Throughout this document, values are a machine-learned model's estimates of what the named functional would produce, not calculations or measurements. Some random noise has been added.

The relaxed work of separation (cost per unit area of detaching the film, with the impurity on the more favourable face) that ML-estimated DFT (r2SCAN) assigns to a layer of Pt(111) on a substrate of B-type pentoxide-structured Nb$_{2}$O$_{5}$(111) with F at a dose of 8.9e14 cm^-2 sandwiched between them (remark: not checked against measurements) is 0.7 J m⁻².
At the ML-estimated DFT (r2SCAN) level, the relaxed interfacial work of separation for the AgMg(110)-on-ilmenite-structured ZnTiO$_{3}$(0001) interface carrying F at an areal density of 6.8 nm^-2 (remark: not checked against measurements) is 1.22 J m⁻².
The interface segregation energy for the Lu$_{3}$Si$_{5}$/Ge(110) interface with As on a host lattice site (remark: an idealized interface), according to ML-estimated DFT (r2SCAN), is -1.93 eV.
Within the ML-estimated hybrid DFT (HSE06) approximation, the capture energy (drop in energy on adding one neutral interstitial to the neutral cluster) for an interstitial Li atom added to the vacancy-dopant cluster S3V in elemental silicon-I takes the value about 1.66 eV.
If ML-estimated r2SCAN+rVV10 is used for Mo(110) on CrB-structured NbB(111) with N at a coverage of 1/3 ML between them (remark: this method has passed no lab check, and failed one on pairs that react), the resulting relaxed work of separation (cost per unit area of detaching the film, with the impurity on the more favourable face) is 4.1 J m⁻².
